Estimated by a model fitted to DFT

Calculations on the delafossite PtCoO2(01-12)/zircon-type TbAsO4(100) interface with ML-predicted r2SCAN+rVV10 (remark: this method failed a lab check: work of separation) yield a work of separation per unit area of 1.23 J/m^2. With ML-predicted r2SCAN+rVV10, we obtain for Fd-3m YRh2(100) on Fm-3m CaO(100) (remark: this method failed a lab check: work of separation) a work of separation per unit area of 1.1 J/m^2.